Approximate values: calculated results with some random noise added.

Within the approximate r2SCAN approximation, the E_seg (from bulk Si) for substitutional Al on Ge or Si sites at the Si0.5Ge0.5/Si(111) interface (1.95 x 10^14 cm^-2) (remark: the alloy is an ordered stand-in) takes the value about -0.30 eV.
What does approximate HSE06 give for the dopant energy at the interface relative to that in bulk GaAs of B in place of Al or Ga at the interface of Al0.25Ga0.75As on GaAs(001) (1.56×10¹⁴ per cm²)? 0.0 eV.
The predicted E_seg (from bulk Ge) for Sn replacing Ge or Si at the interface between Ge and the Si(001) substrate (0.84 x 10^14 cm^-2), using approximate r2SCAN, is -0.1 eV.
For reference, the approximate HSE06 dopant energy at the interface relative to that in bulk GaAs for Mn in place of Ga or In at the interface of In0.25Ga0.75As on GaAs(001) (1.56×10¹⁴ per cm²) is about -0.20 eV.
Next is the GaAs/Ge(001) heterojunction with P replacing an interfacial Ge atom (0.78 x 10^14 cm^-2), where approximate r2SCAN puts the E_seg (from bulk Ge) at about -0.30 eV.
Based on approximate HSE06, the dopant energy at the interface relative to that in bulk In0.5Ga0.5P for Mg incorporated on Ga or In sites at the In0.5Ga0.5P/GaAs(001) heterojunction interface (1.56 x 10^14 cm^-2) is estimated at about -0.19 eV.
The approximate r2SCAN value of the dopant energy at the interface relative to that in bulk Si0.75Ge0.25 for substitutional S on Ge or Si sites at the Si0.75Ge0.25/Si(110) interface (0.6 x 10^14 cm^-2) (remark: the alloy is an ordered stand-in) is 0.00 eV.
With exchange and correlation described by approximate r2SCAN, the dopant energy at the interface relative to that in bulk InP for Zn in place of Al or In at the interface of In0.5Al0.5As on InP(001) (0.72×10¹⁴ per cm²) is -0.02 eV.
Checked the approximate HSE06 dopant energy at the interface relative to that in bulk Al0.5Ga0.5As for O in place of As at the interface of Al0.5Ga0.5As on GaAs(001) (1.56×10¹⁴ per cm²) and got about 0.06 eV.
In approximate r2SCAN, the dopant energy at the interface relative to that in bulk Si0.75Ge0.25 associated with Tl in place of Ge or Si at the interface of Si on Si0.75Ge0.25(001) (0.83×10¹⁴ per cm²) (remark: the alloy is an ordered stand-in) is about -0.02 eV.
The table lists the approximate r2SCAN dopant energy at the interface relative to that in bulk AlAs for Mg incorporated on Al or Ga sites at the AlAs/GaAs(001) heterojunction interface (0.78 x 10^14 cm^-2) as -0.10 eV.
The entry for Cd in place of Ga or In at the interface of In0.5Ga0.5As on InP(001) (0.72×10¹⁴ per cm²) records the approximate r2SCAN dopant energy at the interface relative to that in bulk In0.5Ga0.5As as 0.07 eV.
With exchange and correlation described by approximate r2SCAN, the dopant energy at the interface relative to that in bulk In0.5Al0.5As for Ga incorporated on Al or In sites at the In0.5Al0.5As/InP(001) heterojunction interface (1.43 x 10^14 cm^-2) is about -0.08 eV.
System: H as an interstitial at the interface of Si0.5Ge0.5 on Si(110) (1.19×10¹⁴ per cm²) (remark: the alloy is an ordered stand-in); functional: approximate HSE06; E_seg (from bulk Si): 0.13 eV.
In the case of Si incorporated on Al or Ga sites at the Al0.25Ga0.75N/GaN(0001) heterojunction interface (0.95 x 10^14 cm^-2), the dopant energy at the interface relative to that in bulk Al0.25Ga0.75N from approximate r2SCAN is about -0.1 eV.
Checked the approximate HSE06 E_seg (from bulk Ge) for the GaAs/Ge(001) heterojunction with Pb replacing an interfacial Ge atom (1.55 x 10^14 cm^-2) and got -0.21 eV.
Result for substitutional Te on Ge or Si sites at the Si0.5Ge0.5/Si(001) interface (1.69 x 10^14 cm^-2) (remark: the alloy is an ordered stand-in), approximate r2SCAN level, E_seg (from bulk Si): 0.0 eV.
